Predictions of a model fitted to DFT for real and hypothetical materials (not simulated directly):

Ca2TaN3 [Cmc21] / ML-r2SCAN shifted to the HSE06 gap / n∞: 2.2
K(NH3)Br [Cmc21] / ML-r2SCAN+rVV10 shifted to the HSE06 gap / n∞: 1.6